ML estimates for known or invented materials.

We ran ML-DFT-r2SCAN on Ga$_{9}$Al$_{3}$O$_{17}$ (R3m) (remark: without LO-TO splitting) and found that its highest zone-center phonon frequency is 834 cm-1.

When TlSr$_{2}$Nb$_{3}$O$_{10}$ (P4/mmm) is calculated with ML-DFT-r2SCAN (remark: without LO-TO splitting), the highest zone-center phonon frequency is 928 cm-1.

We ran ML-r2SCAN+rVV10 on yttrium monophosphide (Fm-3m) (remark: without LO-TO splitting) and found that its highest zone-center phonon frequency is 227 cm-1.

We ran ML-r2SCAN+rVV10 on K$_{9}$BiP$_{4}$S$_{16}$ (P2$_{1}$2$_{1}$2) (remark: without LO-TO splitting) and found that its highest zone-center phonon frequency is 614 cm-1.

We ran ML-DFT-r2SCAN on CaPt(BO$_{3}$)$_{2}$ (P2$_{1}$) (remark: without LO-TO splitting) and found that its highest zone-center phonon frequency is 1413 cm-1.

When CuTaS2 (Pmn21) is calculated with ML-DFT-r2SCAN (remark: without LO-TO splitting), the highest zone-center phonon frequency is 424 cm-1.

When Ni$_{3}$Ag$_{2}$Te$_{6}$S (I4mm) is calculated with ML-r2SCAN+rVV10 (remark: without LO-TO splitting), the highest zone-center phonon frequency is 290 cm-1.

We ran ML-r2SCAN+rVV10 on Sm$_{3}$Pt$_{3}$Sb$_{4}$ (I-43d) (remark: without LO-TO splitting) and found that its highest zone-center phonon frequency is 171 cm-1.